Machine-learning estimates, not calculations

Q: What does ML-predicted r2SCAN+rVV10 give for tetragonal Sn (110) on a rhombohedral RbTmS₂ (101̄4) substrate (remark: this method failed a lab check: work of separation)?
A: The work of separation is 0.64 J/m².

Task: estimate the ML-predicted r2SCAN+rVV10 result for I-4 Ti3Ge(101) on I4/mcm Nb5Ge3(101).
Answer: work of separation 4.22 J/m²

Task: estimate the ML-predicted r2SCAN+rVV10 result for P-3m1 HfSe2(0001) on R-3c AlF3(10-11).
Answer: work of separation 0.15 J/m²

Task: estimate the ML-predicted r2SCAN+rVV10 result for hexagonal TiB₂ (101̄2) on a hexagonal LaGa₂ (0001) substrate.
Answer: work of separation 2.9 J/m²

Task: estimate the ML-predicted r2SCAN+rVV10 result for Pm-3m ScF3(110) on P63/mmc AgAlO2(10-10).
Answer: work of separation 0.69 J/m²

Task: estimate the ML-predicted r2SCAN+rVV10 result for P63/mmc Ru(10-10) on P6/mmm ScB2(0001).
Answer: work of separation 5.83 J/m²

Q: What does ML-predicted r2SCAN+rVV10 give for trigonal Ni₂In₃ (101̄0) on a cubic YPt₃ (111) substrate?
A: The work of separation is 2.77 J/m².

Task: estimate the ML-predicted r2SCAN+rVV10 result for the rock salt-type NaF (001)/Cu (001) interface (remark: this method failed a lab check: a work of adhesion's change between two substrates).
Answer: work of separation 0.41 J/m²